Surrogate-model predictions for possibly hypothetical materials:

At the ML-r²SCAN level, Pt<sub>3</sub>MgIn<sub>2</sub> (P4/mmm) shows a plasma frequency of 7.00 eV.
According to ML-r²SCAN, an isolated Sr solute atom in Ir (Fm-3m) has a solution energy referenced to the solute's elemental chemical potential of 3.53 eV.